Please note that all values here are machine-learned estimates of the indicated method's results, not actual calculations or measurements. Some random noise has been added.

For the relaxed separation work (lower of the values for leaving the impurity on the film or on the substrate) for the interface between Ag(111) and VN(001) (rock salt structure) containing 4.8 Si atoms per square nanometre (remark: this method has passed no lab check, and failed one on pairs that react), the estimated r2SCAN+rVV10 value is 1.1 J/m2.
If you need the interfacial work of separation (both surfaces relaxed, impurity retained by the one that binds it more strongly) for a layer of Rh(111) on a substrate of K2NiF4-type Sr2TiO4(001) with 6.0 atoms of H per square nanometre sandwiched between them (remark: this method failed a lab check: a work of adhesion's change between two substrates), estimated r2SCAN+rVV10 gives 1.1 J/m².
The estimated r2SCAN+rVV10 number for the relaxed separation work (lower of the values for leaving the impurity on the film or on the substrate) of the Au(111)/BaO-ended BaZrO3(001) (cubic perovskite structure) interface after the addition of B at a dose of 6.3e14 cm^-2 (remark: this method failed a lab check: a work of adhesion's change between two substrates) is 2.1 J/m².
Estimated relaxed separation energy per unit area for the interface between Nb(110) and MgO(001) (rock salt structure) containing 1.00 ML of B (remark: not checked against measurements) (estimated r2SCAN): 0.34 J/m2.
For the relaxed separation work for the Al3Sc(111)/B-ended VB2(0001) (aluminium diboride structure) boundary decorated with O at an areal density of 2.6 nm^-2 (remark: not checked against measurements), the estimated r2SCAN value is 2.83 J/m2.
The estimated r2SCAN value of the relaxed work of separation (cost per unit area of detaching the film, with the impurity on the more favourable face) for a layer of RuAl(110) on a substrate of ScB2(10-11) (aluminium diboride structure) with S at a dose of 2.4e14 cm^-2 sandwiched between them (remark: not checked against measurements) is 1.73 J/m2.
Question: For the Ta(110)-on-Ti-ended Mn5Si3-type Ti5Si3(0001) interface carrying N at a dose of 8.4e14 cm^-2 (remark: not checked against measurements), what is the relaxed work of separation (impurity left on the energetically preferred surface) in estimated r2SCAN? Answer: 2.7 J/m².
Our estimated r2SCAN+rVV10 estimate of the work of separation (relaxed separated slabs minus the joined interface, per unit area, with the impurity on its preferred side) for Li(110) on N-ended Ta2N(-12-11) (ε-Fe2N structure) with F at an areal density of 3.9 nm^-2 between them (remark: this method has passed no lab check, and failed one on pairs that react) is about 2.08 J/m².
We report the estimated r2SCAN+rVV10 relaxed work of separation for the Ca(111)/N-ended Ta2N(11-21) (ε-Fe2N structure) stack with an amount of C equivalent to 1/4 ML between the layers (remark: this method has passed no lab check, and failed one on pairs that react) as 1.59 J/m².
When the Cu(001)/rock salt-type ZrC(110) interface after the addition of 1.4e15 atoms/cm² of C (remark: this method has passed no lab check, and failed one on pairs that react) is treated with estimated r2SCAN+rVV10, the interfacial work of separation is 1.88 J/m².
Modelling the Ga(010)/Ta-ended tungsten carbide-type TaN(10-11) junction incorporating B at an areal density of 6.7 nm^-2 (remark: this method has passed no lab check, and failed one on pairs that react) with estimated r2SCAN+rVV10, one finds that the work of adhesion (energy per area to part the interface into relaxed surfaces, leaving the impurity where the energy is lower) is 3.4 J/m².
Here the interfacial work of separation (both surfaces relaxed, impurity retained by the one that binds it more strongly) for the Pd(111)-on-PtCoO2(11-20) (delafossite structure) interface carrying 13.0 Zr atoms per square nanometre (remark: not checked against measurements) is given by estimated r2SCAN as 4.4 J/m².
Applied to Ti(0001) deposited over an amount of P equivalent to 1/3 ML on ZnF2(100) (rutile structure) (remark: not checked against measurements), estimated r2SCAN gives the work of separation (relaxed separated slabs minus the joined interface, per unit area, with the impurity on its preferred side) as 1.7 J/m2.
Applied to a film of Bi(0001) on rock salt-type VC(001) with C impurities at 9.7e14 cm⁻² at the interface (remark: this method has passed no lab check, and failed one on pairs that react), estimated r2SCAN+rVV10 gives the interfacial work of separation (both surfaces relaxed, impurity retained by the one that binds it more strongly) as about 0.3 J/m².
Result for the Ta(110)/TiAl-ended Ti3AlN(001) (antiperovskite structure) interface after the addition of Cr at a coverage of 0.56 ML (remark: not checked against measurements), estimated r2SCAN level, relaxed separation work (lower of the values for leaving the impurity on the film or on the substrate): 4.0 J/m².
For Os(0001) on Pt-ended delafossite-type PtCoO2(0001) with P at a dose of 4.2e14 cm^-2 between them (remark: not checked against measurements), the estimated r2SCAN work of separation (relaxed separated slabs minus the joined interface, per unit area, with the impurity on its preferred side) is 3.6 J/m2.
With exchange and correlation described by estimated r2SCAN, the relaxed work of separation for the TiN(001)/HfSi(111) (FeB structure) interface with 8.3e14 F atoms per square centimetre (remark: not checked against measurements) is 0.6 J/m².
For the relaxed work of separation of TaN(001) (rock salt structure) covered first with 12.3 atoms/nm² of O and then with Ag(111) (remark: not checked against measurements), estimated r2SCAN yields 0.09 J/m2.
